Machine-learning estimates, not calculations

1. Pm-3m ScPt3(100) on Im-3m W(110): surrogate r2SCAN+rVV10 work of separation 5.09 J/m²
2. TmIn3 (111) on MnSb (10-10): surrogate r2SCAN+rVV10 work of separation 1.43 J/m²